triclinic Sn11Ru10S33 [P-1, no. 2] by ML-DFT-r2SCAN -> spacing between the uppermost valence band and the next one of like spin 0.04 eV
triclinic FrLaCoPd2F11 [P-1, no. 2] by ML-r²SCAN+U and HSE06 -> ionic part of the relative permittivity 5